Estimated by a model fitted to DFT

Q: What does surrogate r²SCAN+rVV10 give for CsPbF3(110)/ScVO4(101)?
A: The work of separation per unit area is 0.73 J m⁻².

Q: What does surrogate r²SCAN+rVV10 give for Pt2Si(101)/Ni3Sn4(001)?
A: The work of separation per unit area is 2.22 J m⁻².

Task: estimate the surrogate r²SCAN+rVV10 result for P63/mmc MoTe2(0001) on F-43m YNiSb(110).
Answer: work of separation per unit area 0.82 J m⁻²

Task: estimate the surrogate r²SCAN+rVV10 result for Al(100)/Au(100).
Answer: work of separation per unit area 3.13 J m⁻²

Q: What does surrogate r²SCAN+rVV10 give for I4/mmm NbPd3(001) on Fm-3m HgPo(110)?
A: The work of separation per unit area is 2.5 J m⁻².

Task: estimate the surrogate r²SCAN+rVV10 result for Ti2AlN(0001)/Co2FeAl(111).
Answer: work of separation per unit area 4.91 J m⁻²

Task: estimate the surrogate r²SCAN+rVV10 result for Pm-3m SrMg(110) on F-43m NiMnSb(110).
Answer: work of separation per unit area 1.98 J m⁻²

Task: estimate the surrogate r²SCAN+rVV10 result for Cs(110)/Mo3B2(201).
Answer: work of separation per unit area 1.03 J m⁻²

Q: What does surrogate r²SCAN+rVV10 give for Mg(0001) on C(0001) (graphite structure) (remark: this method failed its lab check)?
A: The interface separation energy is 0.27 J m⁻².

Q: What does surrogate r²SCAN+rVV10 give for TmTl(100)/MoC(11-20)?
A: The work of separation per unit area is 3.5 J m⁻².

Q: What does surrogate r²SCAN+rVV10 give for BiGaO3(001)/CaMgC2O6(10-14)?
A: The work of separation per unit area is 0.64 J m⁻².

Q: What does surrogate r²SCAN+rVV10 give for Im-3m Na(111) on Fm-3m BaF2(111) (remark: this method failed a lab check: work of separation)?
A: The work of separation per unit area is 0.36 J m⁻².

Task: estimate the surrogate r²SCAN+rVV10 result for ThNi2(10-11)/HoMg(110).
Answer: work of separation per unit area 2.5 J m⁻²

Q: What does surrogate r²SCAN+rVV10 give for Pnma Ir2Si(010) on R-3m RbSmO2(10-14) (remark: this method failed a lab check: work of separation)?
A: The work of separation per unit area is 1.3 J m⁻².

Task: estimate the surrogate r²SCAN+rVV10 result for P63/mmc Ho(0001) on Pm-3m SrTl(111).
Answer: work of separation per unit area 1.82 J m⁻²

Task: estimate the surrogate r²SCAN+rVV10 result for P-3m1 BaMg2Sb2(0001) on F-43m AlAs(111)A.
Answer: work of separation per unit area 1.02 J m⁻²

Task: estimate the surrogate r²SCAN+rVV10 result for TiSi2(001) (Fddd)/PbClF(001) (remark: this method failed a lab check: work of separation).
Answer: work of separation per unit area 0.73 J m⁻²

Task: estimate the surrogate r²SCAN+rVV10 result for HoS(100)/TiSi2(001) (Cmcm).
Answer: work of separation per unit area 1.49 J m⁻²

Q: What does surrogate r²SCAN+rVV10 give for MgIn2S4(100)/Sr4As2O(001)?
A: The work of separation per unit area is 1.01 J m⁻².

Task: estimate the surrogate r²SCAN+rVV10 result for PtGe(001)/AuZn(111).
Answer: work of separation per unit area 2.2 J m⁻²

Q: What does surrogate r²SCAN+rVV10 give for Ti8C5(0001)/LuIr2(111)?
A: The work of separation per unit area is 5.62 J m⁻².

Q: What does surrogate r²SCAN+rVV10 give for SrMg(100)/RhSi(100)?
A: The work of separation per unit area is 2.27 J m⁻².

Task: estimate the surrogate r²SCAN+rVV10 result for Ta2C(0001)/Mo3Ga(111).
Answer: work of separation per unit area 4.87 J m⁻²

Q: What does surrogate r²SCAN+rVV10 give for YGa2(11-20)/ZnTe(111)B (remark: this method failed a lab check: work of separation)?
A: The work of separation per unit area is 1.12 J m⁻².